Surrogate-model predictions for materials that may not exist (not first-principles results).

With ML-DFT-r2SCAN, we obtain for monoclinic MgNb2O(P4O13)(P2O7) (space group C2/m) a reflectance below the gap of 0.069.
Calculations on Er2Mg3Zn3S9 (space group P-4m2) with ML-DFT-HSE06 yield a reflectance below the gap of 0.142.
Calculations on monoclinic BaPb2O2S (space group P21/m) with ML-DFT-r2SCAN yield a reflectance below the gap of 0.160.
With ML-DFT-HSE06, we obtain for monoclinic La2ScAlS6 (space group P21/c) a reflectance below the gap of 0.195.